Output of a DFT surrogate for materials that may not exist (not first-principles results):

Formula  Method  Remark  CBO (second layer − the first layer) [eV]
Al0.4375Ga0.5625As/Ge on GaAs(001)  ML-HSE06 + spin-orbit coupling  this method failed a lab check  -0.30
Si0.25Ge0.75/Si0.75Ge0.21875Sn0.03125 grown on Ge(001)  ML-HSE06 + spin-orbit coupling  this method failed a lab check  -0.46
Zn0.9375Mg0.0625Se/GaAs0.75P0.125Sb0.125 grown on InAs(001)  ML-HSE06 + spin-orbit coupling  this method failed a lab check  -0.38
Al0.5625Ga0.4375As0.6875P0.3125/Zn0.375Cd0.25Mg0.375Se0.875Te0.125 grown on AlAs0.375Sb0.625(001)  ML-HSE06 + spin-orbit coupling  this method failed a lab check  -0.01
Ge/Si0.875Ge0.0625Sn0.0625 on Ge(001)  ML-HSE06 + spin-orbit coupling  this method failed a lab check  -0.59
Ge0.90625Sn0.09375/Si0.3125Ge0.6875 on Si0.5Ge0.5(001)  ML-HSE06 + spin-orbit coupling  this method failed a lab check  -0.01
InAs0.4375Sb0.5625/In0.1875Al0.0625Ga0.75Sb grown on GaSb(001)  ML-HSE06 + spin-orbit coupling  this method failed a lab check  0.56
Zn0.8125Mg0.1875Te/Al0.5Ga0.5As0.4375Sb0.5625 on InP(001)  ML-HSE06 + spin-orbit coupling  this method failed a lab check  -0.30
Al0.6875Ga0.3125As0.75P0.25/Al0.375Ga0.625As0.75Sb0.25 grown on AlAs0.9375Sb0.0625(001)  ML-HSE06 + spin-orbit coupling  this method failed a lab check  0.21
GaAs0.5Sb0.5/InAs grown on GaSb(001)  ML-HSE06 + spin-orbit coupling  this method failed a lab check  -0.44
InAs0.875Sb0.125/AlAs on Si0.65625Ge0.21875Sn0.125(001)  ML-HSE06 + spin-orbit coupling  this method failed a lab check  0.74
In0.125Ga0.875P0.9375Sb0.0625/Si0.125Ge0.875 grown on GaAs(001)  ML-HSE06 + spin-orbit coupling  this method failed a lab check  -0.14